# Approximate values from a learned model for known or invented materials (not simulated directly)

- CdSeTe (Te fraction 0.4375)/HgCdTe (Hg fraction 0.125) interface (substrate: CdTe(001)): ML-HSE06 + spin-orbit coupling (remark: this method failed a lab check) valence band lineup (CdSe0.5625Te0.4375 measured from Hg0.125Cd0.875Te) -0.24 eV
- ScZr3N5 (space group P6_3/mmc): ML-r2SCAN (remark: without LO-TO splitting) highest-frequency Γ mode without LO–TO splitting 754 cm^-1